Surrogate-model predictions

At the ML-estimated r²SCAN+rVV10 level, Mo₂B(101)/SrPd₅(10-10) shows a work of separation of 4.24 J/m^2.
According to ML-estimated r²SCAN+rVV10, Sr₂Ru₃O₁₀(100)/TiC(100) has a work of separation of 1.01 J/m^2.
According to ML-estimated r²SCAN+rVV10, RbSmSe₂(0001)/YNbO₄(010) has a work of separation of 0.27 J/m^2.
At the ML-estimated r²SCAN+rVV10 level, hexagonal C(0001)/NbGa₃(112) shows a work of separation of 0.26 J/m^2.